{"formula": "tetragonal Cu10In3Sr24Ba", "sg": "No. 123", "xc": "ML-r2SCAN", "remark": "without LO-TO splitting", "highest-frequency Γ mode without LO–TO splitting [cm⁻¹]": 162}
{"formula": "Ba6La2Al4O15", "sg": "P2/c", "xc": "ML-r2SCAN", "remark": "without LO-TO splitting", "highest-frequency Γ mode without LO–TO splitting [cm⁻¹]": 850}